ML-r2SCAN+rVV10 predicts that cubic V₃Sn(110) on a trigonal ZrSe₂(0001) substrate (remark: this method failed a lab check) has an interfacial work of separation of 2.38 J m-2.
ML-RPBE gives the (102) facet of MnZr₁₄Ge in P4̄m2, tetragonal a surface energy σ of 1.51 J m-2.
ML-HSE06 + SOC gives In0.9375Ga0.0625As/In0.0625Al0.25Ga0.6875As0.1875Sb0.8125 on GaSb(001) (remark: this method failed a lab check) a valence band discontinuity ΔEv (positive if higher in In₀.₉₃₇₅Ga₀.₀₆₂₅As) of -0.40 eV.
ML-r2SCAN+U predicts that CuAs₂O₆ in Pbcn, orthorhombic has a predicted electronic band gap of 1.93 eV.